# ML estimates for known or invented materials

amorphous Si46W33Zr21 oxide / ML-r2SCAN with HSE06's shift (remark: a learned potential made the glass; this method failed a lab check) / predicted Tauc gap 4.46 eV
glassy BSiLaOx (B:Si:La = 43:29:28) / ML-r2SCAN with HSE06's shift (remark: a learned potential made the glass; this method failed a lab check) / predicted Tauc gap 6.57 eV
amorphous Nb54Hf29W12Bi5 oxide / ML-r2SCAN with HSE06's shift (remark: a learned potential made the glass; this method failed a lab check) / predicted Tauc gap 4.12 eV
amorphous Sn78Zr22 oxide / ML-r2SCAN with HSE06's shift (remark: a learned potential made the glass; this method failed a lab check) / predicted Tauc gap 2.94 eV
amorphous Nb85Ni8Si7 oxide / ML-r2SCAN with HSE06's shift (remark: a learned potential made the glass; this method failed a lab check) / predicted Tauc gap 4.16 eV
glassy SiYNaCaOx (Si:Y:Na:Ca = 68:13:10:9) / ML-r2SCAN with HSE06's shift (remark: a learned potential made the glass; this method failed a lab check) / predicted Tauc gap 6.58 eV
glassy Si–Te–Se (22 at.% Si, 46 at.% Te and 32 at.% Se) / ML-r2SCAN with HSE06's shift (remark: a learned potential made the glass; this method failed a lab check) / predicted Tauc gap 1.06 eV
glassy Ge–Si–Se (39 at.% Ge, 34 at.% Si and 27 at.% Se) / ML-r2SCAN with HSE06's shift (remark: a learned potential made the glass; this method failed a lab check) / predicted Tauc gap 0.94 eV